# Predictions of a model fitted to DFT for known or invented materials (not first-principles results)

[ML-DFT-r2SCAN] orthorhombic Hf8Mo9Ta4W3 in Imm2: average elastic wave velocity vm = 2.64 km/s
[ML-r²SCAN+U] tetragonal BiO4V2 in I4_1/amd: average elastic wave velocity vm = 2.63 km/s
[ML-DFT-r2SCAN] orthorhombic Pd5PtW2 in Amm2: average elastic wave velocity vm = 2.83 km/s
[ML-DFT-r2SCAN] cubic Mo3Pd in Pm-3n: average elastic wave velocity vm = 3.29 km/s